ML-DFT (r2SCAN) gives a neutral vacancy on the O sublattice (V_O) in La2BiO2 [Cmme] (O-rich chemical potentials) an E_form of 6.24 eV.
ML-DFT (r2SCAN) predicts that a neutral vacancy on the Ti sublattice (V_Ti) in PuTi35Sb10P14 [P-31m] (Ti-rich chemical potentials) has an E_form of 0.98 eV.
ML-r2SCAN+rVV10 gives a neutral vacancy on the Bi sublattice (V_Bi) in Sr3Rh4Bi4 [I-43m] (Bi-rich chemical potentials) an E_form of 2.84 eV.
ML-r2SCAN+U predicts that a neutral O vacancy in Na2CoSnO4 [Pc] (O-rich) has an E_form of 3.59 eV.
ML-DFT (r2SCAN) predicts that a neutral V vacancy in Sr2V2O7 [C2/c] (V-rich) has an E_form of 12.09 eV.
ML-DFT (r2SCAN) gives a neutral vacancy on the N sublattice (V_N) in HfY3N4 [Cmmm] (N-rich chemical potentials) an E_form of 4.45 eV.
ML-r2SCAN+U predicts that a neutral vacancy on the Mn sublattice (V_Mn) in ZnMnGeO4 [Pnma] (Mn-rich chemical potentials) has an E_form of 4.07 eV.
ML-r2SCAN+rVV10 predicts that a neutral vacancy on the S sublattice (V_S) in LiAcMo6As6S2 [P1] (S-rich chemical potentials) has an E_form of 3.73 eV.
ML-DFT (r2SCAN) predicts that a neutral vacancy on the Rh sublattice (V_Rh) in FeCo7Cu2Pt8Rh14 [C2] (Rh-rich chemical potentials) has an E_form of 1.20 eV.
ML-DFT (r2SCAN) gives a neutral vacancy on the O sublattice (V_O) in FeCrO4 [Cmcm] (O-rich chemical potentials) an E_form of 3.29 eV.
ML-DFT (r2SCAN) gives a neutral Ni vacancy in Ni3AgO [Pm-3m] (Ni-rich) an E_form of 0.11 eV.
ML-DFT (r2SCAN) gives a neutral Ni vacancy in Ni2Si3 [P63/mmc] (Ni-rich) an E_form of 2.15 eV.
ML-DFT (r2SCAN) gives a neutral vacancy on the C sublattice (V_C) in HfZrC [F-43m] (C-rich chemical potentials) an E_form of 3.34 eV.
ML-DFT (r2SCAN) gives a neutral vacancy on the Zn sublattice (V_Zn) in PuZn3As3 [R-3] (Zn-rich chemical potentials) an E_form of 0.89 eV.
ML-DFT (r2SCAN) gives a neutral vacancy on the Mg sublattice (V_Mg) in YMg2Pd5 [I4/mmm] (Mg-rich chemical potentials) an E_form of 2.68 eV.
ML-DFT (r2SCAN) predicts that a neutral vacancy on the S sublattice (V_S) in Sn3As2S6 [P-3] (S-rich chemical potentials) has an E_form of 1.00 eV.
ML-DFT (r2SCAN) predicts that a neutral vacancy on the O sublattice (V_O) in Sr3GeO5 [I4cm] (O-rich chemical potentials) has an E_form of 4.03 eV.
ML-DFT (r2SCAN) gives a neutral vacancy on the Si sublattice (V_Si) in Si3P4 [I-42m] (Si-rich chemical potentials) an E_form of 2.31 eV.
ML-DFT (r2SCAN) gives a neutral Pd vacancy in Sr3Pd4H12 [Im-3m] (Pd-rich) an E_form of 1.11 eV.
ML-r2SCAN+rVV10 predicts that a neutral vacancy on the S sublattice (V_S) in CsTaMoTe2S2 [Pmm2] (S-rich chemical potentials) has an E_form of 3.78 eV.
ML-DFT (r2SCAN) gives a neutral S vacancy in BiSc3S6 [P21/m] (S-rich) an E_form of 2.08 eV.
ML-r2SCAN+rVV10 predicts that a neutral Li vacancy in AgLiCdSiTe4 [P-1] (Li-rich) has an E_form of 2.08 eV.
ML-DFT (r2SCAN) predicts that a neutral vacancy on the Ni sublattice (V_Ni) in Ni4PdPt [P4/mmm] (Ni-rich chemical potentials) has an E_form of 1.17 eV.
ML-DFT (r2SCAN) gives a neutral vacancy on the Ga sublattice (V_Ga) in La4IrGa3 [I4/mmm] (Ga-rich chemical potentials) an E_form of 1.08 eV.
ML-DFT (r2SCAN) predicts that a neutral vacancy on the O sublattice (V_O) in Sr2GeO4 [Pnma] (O-rich chemical potentials) has an E_form of 4.24 eV.
ML-DFT (r2SCAN) gives a neutral vacancy on the Hf sublattice (V_Hf) in Hf2MgSiIr2Ru [P21/m] (Hf-rich chemical potentials) an E_form of 3.85 eV.
ML-DFT (r2SCAN) gives a neutral vacancy on the Cd sublattice (V_Cd) in KAlCd2 [R3m] (Cd-rich chemical potentials) an E_form of 0.68 eV.
ML-DFT (r2SCAN) predicts that a neutral vacancy on the N sublattice (V_N) in Cr3Pt2N2 [R-3m] (N-rich chemical potentials) has an E_form of 1.79 eV.
ML-DFT (r2SCAN) gives a neutral vacancy on the O sublattice (V_O) in Ca2Ag2O5 [C2/m] (O-rich chemical potentials) an E_form of 0.90 eV.
ML-DFT (r2SCAN) gives a neutral vacancy on the Te sublattice (V_Te) in BiTe22Mo15 [Fmmm] (Te-rich chemical potentials) an E_form of 2.26 eV.
ML-DFT (r2SCAN) gives a neutral vacancy on the C sublattice (V_C) in Ti3AlC [Pm-3m] (C-rich chemical potentials) an E_form of 2.46 eV.
ML-DFT (r2SCAN) predicts that a neutral vacancy on the Ag sublattice (V_Ag) in MoAgAsS [P3m1] (Ag-rich chemical potentials) has an E_form of 0.28 eV.